Machine-learning estimates:

Y3ScO6 (No. 206), substitutional F on the O site, in the growth that favours it most by ML-r2SCAN with HSE06 band edges (remark: further charges may be stable) -> formation energy with Fermi level in mid gap -1.61 eV